# A fitted model's guesses for materials that may not exist (not first-principles results)

Crystal & Space group & System & Functional & Remark & Result \\
\hline
film of Li2O(111) on PbS(100) & - & - & ML-r2SCAN+rVV10 with HSE06 band edges & - & valence band offset Ev(Li2O) − Ev(PbS) -1.44 eV \\
Rb2WSe4 (210) & Pnma & from the bulk band edges & ML-r2SCAN+rVV10 & - & ionization potential (IP) 5.25 eV \\
Cs2TaCl6 & Fm-3m & - & ML-r2SCAN+rVV10 & - & mh* 9.0 m0 \\
VPd3 on SiGe(110) & - & - & ML-r2SCAN meta-GGA & - & energy per unit interface area -0.54 J/m^2 \\
1L α-In2Se3 (octahedral In down) contacted by RuO2(110) & - & - & ML-r2SCAN+rVV10 with HSE06 band edges & this method failed a lab check & Ec − EF at the interface 0.10 eV \\
film of PrScO3(001) on ZnCN2(100) & - & - & ML-r2SCAN+rVV10 with HSE06 band edges & 4f levels left out & valence band offset Ev(PrScO3) − Ev(ZnCN2) -0.29 eV \\
CoTe3 (101) & Pnnm & - & ML-r2SCAN+rVV10 & - & surface energy σ 0.49 J/m^2 \\
RbClO4 (001) & I41/amd & - & ML-r2SCAN+rVV10 & - & surface energy σ 0.21 J/m^2 \\
SmFeO3 & Pnma & - & ML-r2SCAN+U, with HSE06's ε∞ & - & static dielectric constant ε0 24.1 \\
Sb3AsO4Br4 & P1 & - & ML-r2SCAN+rVV10 & - & E_f -1.08 eV atom⁻¹ \\
film of PbZrO3(001) on hexagonal GaN(0001)A & - & - & ML-r2SCAN+rVV10 with HSE06 band edges & - & valence band offset Ev(PbZrO3) − Ev(GaN) -0.10 eV \\
Ca2P2O6 (010) & P21/c & from the bulk band edges & ML-r2SCAN meta-GGA & - & ionization potential (IP) 6.91 eV \\